compound  symmetry  case  theory  result
orthorhombic As<sub>2</sub>MgS<sub>2</sub>Se<sub>4</sub>Zn<sub>8</sub>  Imm2  at a temperature of 300 K  ML-r2SCAN+rVV10  lattice thermal conductivity without isotope scattering 11.8 W/mK
Sc2ZrSi2  P4/mbm  (110) surface  ML-DFT (r2SCAN)  work function 3.32 eV